Approximate values from a learned model (not first-principles results):

[ML-r2SCAN+rVV10] Y8Ge3AsSe4 [R-3m]: plasma frequency = 2.93 eV
[ML-r2SCAN with HSE06 band edges] Ni3Sn4 on diamond(111) (remark: this method failed a lab check): Φ_Bn = 4.22 eV
[ML-HSE06 with spin–orbit coupling] Si1−xGex (x = 0.96875)/InxGa1−xAs (x = 0.25) heterojunction on a (001) GaAs substrate (remark: this method failed a lab check): conduction-band offset (second layer minus the first layer) = -0.22 eV
[ML-r2SCAN] face-centered cubic Pd, dilute-limit P incorporation: solution energy referenced to the solute's elemental chemical potential = -0.94 eV
[ML-r2SCAN] Sr5Fe7As14Au [Amm2]: ρ(300 K) = 118 micro-ohm cm
[ML-r2SCAN+U+rVV10] Ga7Ti8RuF48(100) surface [P-1]: VBM depth below vacuum = 6.13 eV
[ML-r2SCAN] HfTiPdAg [P4mm]: plasma frequency = 3.70 eV
[ML-r2SCAN+rVV10] Ga2TiS5 [C2/m]: bulk modulus B = 36.4 GPa